| formula | symmetry | system | method | remark | result |
|---|---|---|---|---|---|
| ScMn3B2 | P6/mmm | (10-13) surface | ML-RPBE | - | adsorption energy of CO by RPBE -1.97 eV |
| Ni5HfB2(103) surface | Immm | - | ML-r2SCAN | - | work function 4.70 eV |
| ZnDyB4 | C2/m | - | ML-r2SCAN | - | formation energy -0.43 eV per atom |
| Sn2CdHgP4 | I-4 | - | ML-HSEsol | - | electronic permittivity 11.3 |
| Ac4Ti3O12 | I4/mmm | - | ML-HSE06 | - | predicted band gap 3.86 eV |
| cubic MgAg (100)/orthorhombic KAs (001) Schottky contact | - | - | ML-r2SCAN+rVV10 with HSE06 band edges | this method failed a lab check | electron barrier 0.82 eV |
| La3MgC | C2/m | - | ML-r2SCAN | - | formation energy -0.14 eV per atom |
| amorphous Fe70Si13Nb17 | - | - | ML-r2SCAN | a learned potential made the glass; the modulus is about 15% above a fully relaxed glass's | Young's modulus 150 GPa |
| ZrCr2Sr3O9 | C2 | - | ML-r2SCAN+U | without LO-TO splitting | highest zone-center phonon frequency 827 cm⁻¹ |
| Rh (100)–1L GaS interface | - | - | ML-r2SCAN+rVV10 | - | unrelaxed work of separation 1.46 J/m² |
| SnScNiCu3O6 | P2_1 | - | ML-HSE06 | - | predicted band gap 2.49 eV |
| Ta3Ti on amorphous HfO2 with 4.5 O/nm² between them | - | - | ML-r2SCAN | a learned potential made the glass; this method failed a lab check | effective work function 3.81 eV |
| SnHg6Cd11Se6S12 | P1 | (2-11) surface | ML-r2SCAN+rVV10 | - | surface energy 0.40 J/m² |
| La2Mg3Sb3Rh4(010) surface | Pca2_1 | - | ML-RPBE | - | adsorption energy of O by RPBE -1.05 eV |
| Zn (0001)/Nb2C (0001) interface | - | - | ML-r2SCAN+rVV10 | this method failed a lab check | work of separation 3.44 J/m² |
| melt-quenched amorphous 84.4TiO2–8.7Y2O3–6.9La2O3 (mol%) | - | - | ML-r2SCAN with HSE06's shift | a learned potential made the glass; this method failed a lab check | predicted Tauc gap 4.21 eV |
| Bi2Ba2O5 | P-3 | at 300 K | ML-r2SCAN | - | isotopically pure lattice thermal conductivity 1.33 W/(m K) |
| SrRu2O4 | C2/m | at 300 K | ML-r2SCAN+rVV10 | - | isotopically pure lattice thermal conductivity 12.8 W/(m K) |
| Sc8Ti7N14 | Im-3m | - | ML-r2SCAN | - | shear modulus 180 GPa |
| Ruddlesden-Popper Ba2ZrS4 (001)/tetragonal SrWO4 (001) interface, lattice match 3 | - | - | ML-r2SCAN+rVV10 | this method failed a lab check | work of separation 0.65 J/m² |
| melt-quenched amorphous 56.4ZnO–27.7GeO2–13.3WO3–2.6Al2O3 (mol%) | - | - | ML-r2SCAN | a learned potential made the glass | static dielectric constant 11.2 |
| Ga2Cd3Si2As2P2S4 | P2 | - | ML-r2SCAN | - | shear modulus 30.0 GPa |
| Cu2CdV7GeSe2S10 | Pnma | - | ML-r2SCAN | - | formation energy -0.95 eV per atom |
| TbFeIn | Cmcm | (111) surface | ML-r2SCAN | - | work function 3.68 eV |